Within ML-DFT (r2SCAN), Sc₃Pt₃Au₁₃ [P3̄1m, trigonal] is found to have a solar absorptance of an opaque sample of 39 %.